Estimated by a model fitted to DFT

When Cu3Au (111) on a barium oxide (001) substrate is calculated with ML-r2SCAN+rVV10 (remark: this method failed a lab check: a work of adhesion's change between two substrates), the interfacial work of separation is 0.84 J/m².
When paraelectric barium aluminate (0001) covered by hexagonal Pt2B (0001) is calculated with ML-r2SCAN+rVV10 (remark: this method failed a lab check: work of separation), the interfacial work of separation is 1.59 J/m².
When zinc (0001) on a magnesium tungstate (−111) substrate is calculated with ML-r2SCAN+rVV10 (remark: this method failed a lab check: a work of adhesion's change between two substrates), the interfacial work of separation is 0.38 J/m².
We ran ML-r2SCAN+rVV10 on rock-salt potassium fluoride (100) covered by orthorhombic silicon diselenide (010) and found that its interfacial work of separation is 0.15 J/m².
We ran ML-r2SCAN+rVV10 on rhombohedral PdCoO2 (0001) covered by WC-type molybdenum phosphide (10-11) and found that its interfacial work of separation is 4.73 J/m².
When monoclinic boron carbide (010) covered by fcc cobalt (111) is calculated with ML-r2SCAN+rVV10 (remark: this method failed a lab check: work of separation), the interfacial work of separation is 3.97 J/m².
We ran ML-r2SCAN+rVV10 on Fm-3m Pd(111) on R-3m BaNiF6(11-20) (remark: this method failed a lab check: work of separation) and found that its interfacial work of separation is 1.12 J/m².
We ran ML-r2SCAN+rVV10 on orthorhombic magnesium dititanate (110) covered by tetragonal silver pertechnetate (001) and found that its interfacial work of separation is 0.68 J/m².
We ran ML-r2SCAN+rVV10 on bcc chromium (110) covered by orthorhombic dicobalt silicide (101) and found that its interfacial work of separation is 4.84 J/m².
We ran ML-r2SCAN+rVV10 on cubic germanium (100) covered by face-centered cubic nickel (100) (remark: this method failed a lab check: work of separation) and found that its interfacial work of separation is 3.04 J/m².
When tetragonal copper zinc germanium sulfide (110) covered by cubic LuRh2 (110) is calculated with ML-r2SCAN+rVV10 (remark: this method failed a lab check: work of separation), the interfacial work of separation is 2.33 J/m².
When P-3m1 TiTe2(0001) on Pm-3m NdB6(111) is calculated with ML-r2SCAN+rVV10, the interfacial work of separation is 0.49 J/m².
We ran ML-r2SCAN+rVV10 on Pm-3m MgPd(110) on P63/mmc Mg(0001) and found that its interfacial work of separation is 1.86 J/m².
We ran ML-r2SCAN+rVV10 on Ag(111) on LaOCl(001) (matlockite structure) (remark: this method failed a lab check: a work of adhesion's change between two substrates) and found that its interfacial work of separation is 0.44 J/m².
When cubic rubidium bromide (100) covered by cubic hafnium carbide (100) is calculated with ML-r2SCAN+rVV10 (remark: this method failed a lab check: work of separation), the interfacial work of separation is 0.32 J/m².
When P6/mmm YCu5(0001) on Fm-3m Cu(100) is calculated with ML-r2SCAN+rVV10, the interfacial work of separation is 3.46 J/m².
We ran ML-r2SCAN+rVV10 on tetragonal tetrapalladium sulfide (100) covered by D03 triiron silicide (110) and found that its interfacial work of separation is 3.89 J/m².
When orthorhombic disilicon dinitride oxide (010) covered by WC-type molybdenum phosphide (10-11) is calculated with ML-r2SCAN+rVV10 (remark: this method failed a lab check: work of separation), the interfacial work of separation is 2.36 J/m².
When α-Th (100) covered by cubic Mo3Ge (111) is calculated with ML-r2SCAN+rVV10, the interfacial work of separation is 3.54 J/m².
We ran ML-r2SCAN+rVV10 on monoclinic titanium trisulfide (001) covered by trigonal cadmium metaarsenate (10-10) and found that its interfacial work of separation is 0.3 J/m².
When hexagonal aluminum diboride (0001) covered by B2 YAg (110) is calculated with ML-r2SCAN+rVV10, the interfacial work of separation is 3.08 J/m².
When cubic sodium selenide (110) covered by cubic rubidium hexachloroplatinate (110) is calculated with ML-r2SCAN+rVV10, the interfacial work of separation is 0.33 J/m².
We ran ML-r2SCAN+rVV10 on cubic barium oxide (100) covered by hexagonal hafnium (0001) (remark: this method failed a lab check: work of separation) and found that its interfacial work of separation is 1.49 J/m².
We ran ML-r2SCAN+rVV10 on Fd-3m CoAl2O4(110) on Cmc21 HfGeTe4(010) and found that its interfacial work of separation is 0.6 J/m².
We ran ML-r2SCAN+rVV10 on monoclinic lanthanum tantalate (100) covered by cubic TiIr3 (110) (remark: this method failed a lab check: work of separation) and found that its interfacial work of separation is 1.97 J/m².
We ran ML-r2SCAN+rVV10 on tetragonal CoPt (101) covered by cubic ruthenium aluminide (110) and found that its interfacial work of separation is 3.84 J/m².
When cubic zinc aluminate (111) covered by hexagonal potassium arsenide (0001) is calculated with ML-r2SCAN+rVV10, the interfacial work of separation is 2.23 J/m².
We ran ML-r2SCAN+rVV10 on Pa-3 FeS2(100) on P21/c La2Si2O7(011) and found that its interfacial work of separation is 0.44 J/m².
We ran ML-r2SCAN+rVV10 on rhombohedral Ba3Nb2O8 (01-12) covered by fcc gold (100) (remark: this method failed a lab check: work of separation) and found that its interfacial work of separation is 0.55 J/m².
When orthorhombic Ag2GeS3 (100) covered by cubic hafnium oxide (111) is calculated with ML-r2SCAN+rVV10, the interfacial work of separation is 0.37 J/m².
When C2/m NbTe2(10-1) on I41/a CaMoO4(001) is calculated with ML-r2SCAN+rVV10 (remark: this method failed a lab check: work of separation), the interfacial work of separation is 0.31 J/m².
When Ba(110) on GeO2(100) (rutile structure) is calculated with ML-r2SCAN+rVV10 (remark: this method failed a lab check: a work of adhesion's change between two substrates), the interfacial work of separation is 2.09 J/m².